Properties predicted by machine learning for possibly hypothetical materials

When the (013) surface of La2Se3 (space group Fddd) is calculated with ML-r²SCAN+rVV10, the surface energy is 0.56 J/m².
We ran ML-r²SCAN+rVV10 on orthorhombic RbK₂InAs₂ (space group Cmce, No. 64) (remark: without LO-TO splitting) and found that its highest zone-center phonon frequency is 190 cm⁻¹.
When monoclinic Cr₂(PO₄)I (space group P2₁/c, No. 14) is calculated with ML-r²SCAN+U, the hole mass is 10.2 m_e.
When hexagonal CaP₅O₄ (space group P6₃/mmc, No. 194) is calculated with ML-r²SCAN+rVV10, the formation energy is -1.61 eV per atom.